A fitted model's guesses for materials that may not exist (not simulated directly).

At the ML-r2SCAN+rVV10 with HSE06 band edges level, cubic ThP(100) on top of rhombohedral YOF(0001) (remark: this method failed a lab check) shows a Schottky barrier height for electrons of 1.30 eV.
At the ML-r2SCAN+rVV10 level, R-3c IrF3(10-14) on P4/nmm LaOF(100), fit 2 (remark: this method failed a lab check) shows an interface separation energy of 2.44 J m-2.
At the ML-r2SCAN level, the V_{Ru}^0 defect in LaRu2Al2 (P-1, No. 2) (under ruthenium-rich conditions) shows a defect formation energy of 1.33 eV.
At the ML-r2SCAN+rVV10 level, Fd-3m C(100) on R-3m Al4C3(0001) (remark: this method failed a lab check) shows an interface separation energy of 1.98 J m-2.